ML-r²SCAN+rVV10 predicts that amorphous S45B38Zn17 oxide (remark: a learned potential made the glass) has a Young modulus of 43.4 GPa.
ML-r²SCAN+rVV10 predicts that amorphous Si80Mg12Ba8 oxynitride with 54% N (remark: a learned potential made the glass) has a Young modulus of 138 GPa.
ML-r²SCAN gives a-B18P82 (remark: a learned potential made the glass; the modulus is about 15% above a fully relaxed glass's) a Young modulus of 61 GPa.
ML-r²SCAN+rVV10 gives a-Si0.7Ga0.3O1.003N0.564 (remark: a learned potential made the glass) a Young modulus of 124 GPa.
ML-r²SCAN gives W55Ni36Al9 metallic glass (remark: a learned potential made the glass; the modulus is about 15% above a fully relaxed glass's) a Young modulus of 192 GPa.
ML-r²SCAN+rVV10 predicts that a-Si0.72Zr0.28O0.762N0.825 (remark: a learned potential made the glass) has a Young modulus of 147 GPa.
ML-r²SCAN+rVV10 predicts that a-(SiO2)0.718(MgO)0.256(La2O3)0.026 (remark: a learned potential made the glass) has a Young modulus of 77 GPa.
ML-r²SCAN+rVV10 predicts that a-La45Si21As34 (remark: a learned potential made the glass) has a Young modulus of 56 GPa.